Neural-network predictions for known or invented materials:

Y$_2$Ir$_3$AuSi$_4$ [P-4m2] by ML-DFT-r2SCAN -> shear modulus 52 GPa
Na$_3$Ca$_3$GeAs$_5$S$_{17}$ [P2$_1$/m] by ML-r2SCAN+rVV10 -> predicted energy gap 2.26 eV
Hf$_5$MnNb$_2$ZnN$_5$ [Imm2] by ML-DFT-r2SCAN -> shear modulus 136 GPa
Sn$_2$SeS [Pmc2$_1$] by ML-DFT-r2SCAN -> high-frequency dielectric constant ε$_∞$ (r2SCAN) 13.4
P-3m1 SrZn2P2(10-11) on I-42d ZnSnAs2(110), fit 2 by ML-r2SCAN+rVV10 with HSE06 band edges -> hole barrier from SrZn$_2$P$_2$ into ZnSnAs$_2$ 0.19 eV
Sr$_2$SbN$_3$ [Cmc2$_1$], N$_\text{Sb}$ center by ML-DFT-HSE06 (remark: further charges may be stable) -> (+1/0) donor level above the valence band 0.92 eV
Hf$_{17}$Ta$_{14.4}$Al$_{5.5}$O$_{32.1}$N$_{30.9}$ glass by ML-DFT-r2SCAN (remark: a learned potential made the glass) -> DC dielectric constant 23.1
SrMnGe$_3$ [P6$_3$/mmc] by ML-DFT-r2SCAN -> ΔH$_f$ -0.34 eV per atom